Compound & Symmetry & Theory & Effective mass of electrons [m_e] \\
\hline
Dy2NiMnO6 & P21/c & ML-r²SCAN+U & 2.23 \\
TmNO & P41 & ML-r2SCAN & 2.27 \\
C8H6ClN3O & P-1 & ML-r²SCAN+rVV10 & 5.8 \\
HfAg3Sc3Te8 & R-3m & ML-r²SCAN+rVV10 & 0.70 \\
ZnNH2I & Pmma & ML-r²SCAN+rVV10 & 0.32 \\
Ca2Ba3O5 & P-3m1 & ML-r2SCAN & 0.68 \\
SnCrAgSe2S2 & Fddd & ML-r2SCAN & 0.42 \\
C3Ag5KF2O5 & Pnnm & ML-r²SCAN+rVV10 & 0.79 \\